Machine-learning estimates, not calculations

ML-predicted HSE06 run on molybdenite (molybdenum disulphide) in P6₃/mmc, fluorine–zirconium defect pair (Fᵢ–Zr(Mo)) finished: binding energy (positive if they attract) (Zr_Mo(-2) + F_i(-1) → Zr_Mo–F_i(-3)) = -0.56 eV
estimated HSE06 run on diamond cubic Si in Fd-3m, Ga on Si's site next to Se on Si's site finished: binding energy (positive if they attract) (Ga_Si(-1) + Se_Si(+1) → Ga_Si–Se_Si(0)) = 0.99 eV
ML-predicted HSE06 run on rock-salt magnesium oxide, tellurium–bromine defect pair (Te(O)–Br(O)) finished: binding energy (positive if they attract) (between neutral defects) = 0.37 eV
ML-estimated HSE06 run on zinc-blende Si₀.₅Ge₀.₅ in F4̄3m, nitrogen–beryllium defect pair (Nᵢ–Be(Si)), ordered alloy phase finished: binding energy (positive if they attract) (between neutral defects) = 1.41 eV
surrogate HSE06 run on zinc-blende gallium arsenide, zirconium–silicon defect pair (Zr(Ga)–Si(Ga)) (remark: shallow levels aren't counted) finished: transition level below conduction band (+2/0) = 0.02 eV
surrogate HSE06 run on wurtzite zinc oxide, vanadium at an interstitial site paired with vanadium at an interstitial site finished: binding energy (positive if they attract) (between neutral defects) = -2.34 eV
ML-estimated HSE06 run on rutile GeO2 in P42/mnm, In on Ge's site next to interstitial O finished: binding energy (positive if they attract) (Fermi level at the valence band's top) = 0.73 eV
estimated HSE06 run on beta-gallium(III) oxide in C2/m, tellurium–molybdenum defect pair (Te(O)–Mo(Ga)) (remark: shallow levels aren't counted) finished: transition level above valence band (+7/+5) = 0.26 eV
ML-HSE06 run on ordered Hf₀.₅Zr₀.₅O₂ in Pc, tantalum–silicon defect pair (Ta(Zr)–Si(Hf)), ordered alloy phase finished: binding energy (positive if they attract) (Si_Hf(+1) + Ta_Zr(+1) → Si_Hf–Ta_Zr(+2)) = 0.11 eV
ML-HSE06 run on zinc-blende cadmium telluride, chromium–boron defect pair (Crᵢ–B(Cd)) finished: binding energy (positive if they attract) (B_Cd(+1) + Cr_i(+1) → B_Cd–Cr_i(+2)) = -0.11 eV
ML-estimated HSE06 run on hafnia in Pca2₁, magnesium–copper defect pair (Mg(Hf)–Cu(Hf)) finished: binding energy (positive if they attract) (between neutral defects) = 1.45 eV
ML-estimated HSE06 run on α-aluminum oxide, copper–boron defect pair (Cuᵢ–B(Al)) finished: binding energy (positive if they attract) (B_Al(-2) + Cu_i(-1) → B_Al–Cu_i(-3)) = 1.88 eV
estimated r2SCAN run on bixbyite yttria in Ia3̄, diffusion of interstitial hafnium, q=+4 finished: migration barrier = 1.98 eV
ML-HSE06 run on baddeleyite (zirconium dioxide), zinc–molybdenum defect pair (Zn(Zr)–Mo(Zr)) finished: binding energy (positive if they attract) (Mo_Zr(0) + Zn_Zr(-2) → Mo_Zr–Zn_Zr(-2)) = 0.19 eV
ML-predicted r2SCAN run on zinc-blende indium phosphide in F4̄3m, diffusion of interstitial cadmium, q=+2 finished: migration barrier = 0.6 eV
estimated r2SCAN run on zinc-blende gallium antimonide in F4̄3m, diffusion of interstitial sulfur, q=0 finished: migration barrier = 0.86 eV